Cs3MgCd2Sb9 (space group I4mm), (001) facet by ML-r²SCAN+rVV10 -> surface energy 0.31 J/m2
CuGa2O2(AsO4) (space group C2/m), (13-2) facet by ML-DFT (r2SCAN) -> surface energy 0.62 J/m2
Nd6ScTi3NbO19 (space group P-1), Cl replacing O, growth conditions giving the lowest defect formation energy by ML-r²SCAN with HSE06 band edges (remark: further charges may be stable) -> energy of defect formation with the Fermi level at the gap centre 0.84 eV
HfMg2ZrBr12 (space group R3) by ML-r²SCAN+U+rVV10 -> effective mass of a hole (m*_h) 3.8 mₑ
MgBr2 (space group P-3m1) by ML-r²SCAN+rVV10 -> shear modulus 12.6 GPa
C26H28AlP2O10 (space group P-1) by ML-r²SCAN+rVV10 -> E_form -0.46 eV atom⁻¹
Yb2MgSi2 (space group Pmmn) by ML-r²SCAN, from the Fermi surface -> average plasma frequency ω_p 2.00 eV
Zr2GeTe (space group P6_3/mmc) by ML-DFT (r2SCAN) -> bulk modulus B_0 102 GPa